Surrogate-model predictions

ML-HSE06 predicts that an oxygen substitutional on nitrogen adjacent to a chromium interstitial defect (O(N)–Cr(i)) in hexagonal BN has an association energy for (O(N)–Cr(i))⁻ formed from O(N)⁰ + Cr(i)⁻ (positive = bound) of 1.97 eV.

ML-estimated HSE06 gives a carbon substitutional on germanium adjacent to an iodine substitutional on oxygen (CGe–IO) in argutite (GeO2) (remark: shallow levels aren't counted) a charge-state transition level (3+/2+) referenced to the VBM of 0.4 eV.